Estimated by a model fitted to DFT

rhombohedral LaAlO3 (R-3c), Nb on La's site next to interstitial O by ML-HSE → binding energy (positive if they attract) (Nb_La(+2) + O_i(+1) → Nb_La–O_i(+3)) 0.21 eV
HfO2 (Pca21), Se on O's site next to a vacancy of O by estimated HSE → binding energy (positive if they attract) (Se_O(0) + v_O(+1) → Se_O–v_O(+1)) 0.86 eV
hexagonal gallium nitride, Se-Sc pair (Se<sub>N</sub>–Sc<sub>Ga</sub>) by estimated HSE → binding energy (positive if they attract) (Sc_Ga(0) + Se_N(+1) → Sc_Ga–Se_N(+1)) -0.03 eV
4H-silicon carbide, Hf-B pair (Hf<sub>Si</sub>–B<sub>Si</sub>) by surrogate HSE → binding energy (positive if they attract) (Fermi level at the conduction band's bottom) 0.19 eV